Estimates, from a fitted model

Table. ML-estimated unit-cell parameter a [Å].
RbSmS4 (P4/nbm) is 6.4
CaAl2H8 (P4_2/m) is 5.80
La3Ti4 (R-3) is 10.2
Ba0.61Sr0.39MnO3 (P6_3/mmc) is 5.70
Zr6Ni20Mg13 (P-6) is 7.0
Cu4Si4P4Pb4ClO28 (I4/m) is 9.0
Co0.84Ni1.16Zn11 (I-43m) is 9.5
Ba3Ru2O5F4 (I4/mmm) is 4.72
Tl2Cd2Te3O12 (P2_13) is 9.8
NdB5.4Al0.6 (Pm-3m) is 4.36
BaNaCFO3 (P-6m2) is 5.50
Ba2Ge2Fe2As4O (I4/mmm) is 4.34
Ir0.92Sr0.08C2 (P4_2/mnm) is 5.46
NiAlTe2 (I-42d) is 6.29
Hf0.85Mo1.15P (P-62m) is 7.8
YSi2Ag2 (I4/mmm) is 4.13
Ca3PBr3 (Pm-3m) is 5.61
LuH12Br3O6 (R-3c) is 9.2
Ba3YSrS6 (R-3c) is 11.6
Li2Ni2Se3O12 (P2_13) is 6.5
Ta0.29Fe0.71 (R-3m) is 5.25
La0.7Y0.3S (Fm-3m) is 5.71
Sr2H3BrO6 (P-62m) is 7.2
Ti5GaSn3 (P63/mcm) is 8.7